Surrogate-model predictions

surrogate HSE06 hybrid DFT predicts that a defect pair of Li at an interstitial site and F at an interstitial site (Li_i–F_i) in diamond-cubic Ge [Fd-3m] has a complex binding energy (Fermi level in the middle of the gap, positive = bound) of 0.55 eV.
surrogate HSE06 hybrid DFT predicts that a defect pair of a substitutional Li impurity at the Mg site and a substitutional Hf impurity at the Mg site (LiMg–HfMg) in MgO [Fm-3m] (remark: shallow levels aren't counted) has an acceptor ionization energy (0/-1) of 6.17 eV.
ML-r2SCAN meta-GGA gives Co migration by the vacancy mechanism in SiC [F-43m] (3C, on Si's site, paired with a vacancy of Si, charge +2) a migration barrier of 5.48 eV.
estimated HSE06 hybrid DFT predicts that a defect pair of an In vacancy and antisite In on the O sublattice (VIn–InO) in bixbyite In2O3 has a complex binding energy (In_O^{+1} + V_In^{0} ⇌ (In_O-V_In)^{+1}, positive = bound) of 6.51 eV.
ML-estimated HSE06 hybrid DFT predicts that a defect pair of a substitutional Ge impurity at the Si site and a substitutional Cl impurity at the O site (GeSi–ClO) in hafnon (HfSiO4) (remark: shallow levels aren't counted) has a (+1/-1) level relative to the valence band maximum of 5.07 eV.
ML-predicted HSE06 hybrid DFT predicts that a defect pair of K at an interstitial site and a substitutional Al impurity at the Hf site (K_i–Al_Hf) in m-HfO2 has a complex binding energy (Al_Hf^{0} + K_i^{+1} ⇌ (Al_Hf-K_i)^{+1}, positive = bound) of 0.84 eV.
ML-HSE06 hybrid DFT gives a defect pair of an O vacancy and a substitutional Mn impurity at the Ga site (VO–MnGa) in monoclinic Ga2O3 a complex binding energy (neutral defects, positive = bound) of 0.37 eV.
ML-HSE06 hybrid DFT predicts that a defect pair of H at an interstitial site and Fe at an interstitial site (H_i–Fe_i) in zinc-blende SiGe (an ordered alloy) (remark: shallow levels aren't counted) has a (+1/0) level relative to the valence band maximum of 0.12 eV.
ML-HSE06 hybrid DFT predicts that a defect pair of a substitutional Ta impurity at the Hf site and a substitutional Ta impurity at the Hf site (TaHf–TaHf) in HfZrO4 [Pc] (an ordered alloy) has a complex binding energy (Ta_Hf^{-1} + Ta_Hf^{0} ⇌ (Ta_Hf-Ta_Hf)^{-1}, positive = bound) of 0.28 eV.
surrogate HSE06 hybrid DFT predicts that a defect pair of Cu at an interstitial site and a substitutional Te impurity at the O site (Cu_i–Te_O) in rutile GeO2 [P4_2/mnm] has a complex binding energy (Te_O^{0} + Cu_i^{0} ⇌ (Te_O-Cu_i)^{0}, positive = bound) of 0.56 eV.
ML-estimated HSE06 hybrid DFT predicts that a defect pair of a substitutional Sn impurity at the Mo site and a substitutional Sn impurity at the Mo site (SnMo–SnMo) in 2H-MoS2 [P6_3/mmc] has a complex binding energy (Sn_Mo^{-1} + Sn_Mo^{0} ⇌ (Sn_Mo-Sn_Mo)^{-1}, positive = bound) of 0.2 eV.
ML-HSE06 hybrid DFT gives a defect pair of a substitutional Li impurity at the Si site and a substitutional Cd impurity at the Si site (LiSi–CdSi) in alpha-quartz SiO2 (remark: shallow levels aren't counted) a (-2/-3) level relative to the valence band maximum of 4.61 eV.
estimated HSE06 hybrid DFT gives a defect pair of a substitutional Re impurity at the Ga site and a substitutional As impurity at the Ga site (ReGa–AsGa) in wurtzite GaN (remark: shallow levels aren't counted) an acceptor ionization energy (0/-1) of 3.05 eV.
ML-predicted HSE06 hybrid DFT predicts that a defect pair of O at an interstitial site and a substitutional Ag atom (O_i–Ag_C) in diamond (C) (remark: shallow levels aren't counted) has an acceptor ionization energy (0/-1) of 2 eV.
surrogate r2SCAN meta-GGA gives Cr hopping between interstitial positions in zinc-blende ZnTe (q = 0) a migration barrier of 0.57 eV.
ML-estimated HSE06 hybrid DFT predicts that Ag on Si's site next to interstitial N in diamond cubic Si [Fd-3m] (remark: shallow levels aren't counted) has an acceptor ionization energy (0/-1) of 0.78 eV.
ML-estimated r2SCAN meta-GGA predicts that V_Mo-mediated Be_Mo diffusion in bcc Mo has a migration barrier of 1.32 eV.
estimated HSE06 hybrid DFT predicts that Fe on Al's site next to interstitial Mn in alpha-Al2O3 [R-3c] has a complex binding energy (Fe_Al^{-1} + Mn_i^{0} ⇌ (Fe_Al-Mn_i)^{-1}, positive = bound) of 0.98 eV.
estimated HSE06 hybrid DFT predicts that a defect pair of a substitutional Mo impurity at the Zn site and a substitutional Mg impurity at the Zn site (MoZn–MgZn) in wurtzite ZnO (remark: shallow levels aren't counted) has a (+2/+1) level relative to the valence band maximum of 1.86 eV.
estimated HSE06 hybrid DFT predicts that a defect pair of an O vacancy and a substitutional S impurity at the O site (VO–SO) in monoclinic ZrO2 [P2_1/c] has a complex binding energy (neutral defects, positive = bound) of 0.26 eV.
ML-predicted r2SCAN meta-GGA gives Nb migration by the interstitial mechanism in ZnSe [F-43m] (zinc-blende, charge +1) a migration barrier of 1.21 eV.
ML-HSE06 hybrid DFT gives a defect pair of a substitutional Y impurity at the Ca site and a substitutional Ga impurity at the F site (YCa–GaF) in α-CaF2 a complex binding energy (Fermi level in the middle of the gap, positive = bound) of 0.51 eV.
ML-predicted r2SCAN meta-GGA predicts that V_Ti-mediated As_Ti diffusion in C54 TiSi2 has a migration barrier of 3.74 eV.
surrogate HSE06 hybrid DFT gives a defect pair of a Si vacancy and antisite Si on the O sublattice (VSi–SiO) in sinoite (Si2N2O) a complex binding energy (neutral defects, positive = bound) of 7.16 eV.